These calculated values have been blurred a little, so none is exact

According to approximate HSE06, Be on B's site next to Mg on B's site in h-BN in P63/mmc (remark: Be_B–Mg_B(+2) can rearrange into a lower defect) has an association energy for Be_B(0) + Mg_B(+1) + h⁺ → Be_B–Mg_B(+2) of 1.71 eV.

At the approximate HSE06 level, the 1NN complex of substitutional Si on the Al site with O at a site normally held by As in zinc-blende AlAs in F-43m shows a binding energy in the neutral charge state of 1.75 eV.

At the approximate HSE06 level, a single Sn atom replacing Si and In on the Si sublattice on neighbouring sites in diamond cubic Si in Fd-3m shows a binding energy of the neutral pair of 0.27 eV.

According to approximate HSE06, a complex of an extra, interstitial carbon atom and a fluorine interstitial in 4H-SiC in P63mc (remark: the host may rearrange around C_i–F_i(+3)) has a fixed-charge binding energy for C_i(+2) + F_i(+1) → C_i–F_i(+3) of 1.73 eV.

At the approximate HSE06 level, the Mg_Hf-N_O complex in polar orthorhombic HfO2 in Pca21 (remark: Mg_Hf–N_O(-1) has rearranged away from the named sites; the host may rearrange around Mg_Hf–N_O(-1)) shows a binding energy for Mg_Hf(-2) + N_O(+1) → Mg_Hf–N_O(-1) of 1.09 eV.

At the approximate HSE06 level, one C atom in place of a host Ga atom paired with substitutional Fe on the Ga site at nearest-neighbour distance in wurtzite GaN shows a neutral-state association energy of 1.59 eV.

At the approximate HSE06 level, the nearest-neighbour configuration of Te at a site normally held by P and a single Ga vacancy in zinc-blende GaP (remark: v_Ga can rearrange into a lower defect) shows a binding energy in the neutral charge state of 3.24 eV.

At the approximate HSE06 level, the F-on-S substitution and the N_S substitutional defect side by side in bulk 2H-MoS2 shows a binding energy (positive if they attract) (Fermi level at mid-gap) of 0.92 eV.

According to approximate HSE06, a nearest-neighbor pair of a vacant O site and substitutional Mg on the Al sublattice in α-Al2O3 in R-3c has a binding energy when E_F lies at mid-gap of 1.23 eV.

According to approximate HSE06, Al on In's site next to Mo on In's site in bixbyite In2O3 in Ia-3 has a fixed-charge binding energy (q = +1) of -0.28 eV.

According to approximate HSE06, the nearest-neighbour configuration of Zn on the Sn sublattice and Zn on the Sn sublattice in rutile SnO2 (remark: the host may rearrange around Zn_Sn–Zn_Sn(-1)) has a reaction energy gain for Zn_Sn(-1) + Zn_Sn(0) → Zn_Sn–Zn_Sn(-1) of 2.02 eV.

According to approximate HSE06, an O_C substitution paired with an O atom occupying a C site in diamond has a complex binding energy, O_C(-1) + O_C(-1) → O_C–O_C(-2) of 3.95 eV.

At the approximate HSE06 level, the La_Hf-W_Hf complex in HfZrO4 in Pc (an ordered alloy) shows a binding energy (positive if they attract) (La_Hf(0) + W_Hf(+2) → La_Hf–W_Hf(+2)) of 0.42 eV.

At the approximate HSE06 level, a nearest-neighbor pair of a Si_Zn substitution and In substituting for Zn in wurtzite ZnO shows a E_B (neutral) of -0.81 eV.

At the approximate HSE06 level, a nearest-neighbor pair of a V_Ge vacancy and Si substituting for Ge in tetragonal GeO2 (remark: Si_Ge–v_Ge(+2) can rearrange into a lower defect; Si_Ge–v_Ge can rearrange into a lower defect; v_Ge(0) can rearrange into a lower defect; the host may rearrange around v_Ge(0); v_Ge can rearrange into a lower defect) shows an energy released by the reaction Si_Ge(0) + v_Ge(0) + 2 h⁺ → Si_Ge–v_Ge(+2) of 0.05 eV.

According to approximate HSE06, interstitial Li paired with Sn at a site normally held by Ge at nearest-neighbour distance in germanium has a binding energy (Fermi level at the valence band's top) of 0.33 eV.

According to approximate HSE06, arsenic in place of one gallium atom next to tellurium in place of one arsenic atom in ZB GaAs has a binding energy for As_Ga(0) + Te_As(+1) → As_Ga–Te_As(+1) of 0.82 eV.

According to approximate HSE06, Si substituting for Ga and the Si-on-Ga substitution side by side in crystalline InGaZnO4, with Ga and Zn ordered in rows has a pair binding energy (Si_Ga(+1) + Si_Ga(+1) → Si_Ga–Si_Ga(+2)) of 0.16 eV.

According to approximate HSE06, Zn substituting for Ga as a nearest neighbour of the H_i defect in zinc-blende GaSb has a binding energy with the Fermi level at mid-gap of 0.72 eV.

According to approximate HSE06, Ca on Ga's site next to Sn on Ga's site in beta-Ga2O3 in C2/m has a stabilization energy of the pair in Ca_Ga(-1) + Sn_Ga(+1) → Ca_Ga–Sn_Ga(0) of 0.76 eV.

According to approximate HSE06, a vacancy of Al next to a vacancy of N in wurtzite AlN in P63mc (remark: v_Al can rearrange into a lower defect) has a reaction energy gain for v_Al(+1) + v_N(+1) → v_Al–v_N(+2) of 3.05 eV.

According to approximate HSE06, Cl on the O sublattice in the first coordination shell of the Nb_Zr substitutional defect in m-ZrO2 (remark: the host may rearrange around Cl_O(+3)) has a binding energy (positive if they attract) (Cl_O(+3) + Nb_Zr(+1) → Cl_O–Nb_Zr(+4)) of 0.01 eV.

At the approximate HSE06 level, a nearest-neighbor pair of the O vacancy and a Ga_Ti substitution in rutile TiO2 (remark: sensitive to the host's soft mode) shows a binding energy (positive if they attract) (Ga_Ti(-1) + v_O(+2) → Ga_Ti–v_O(+1)) of 0.16 eV.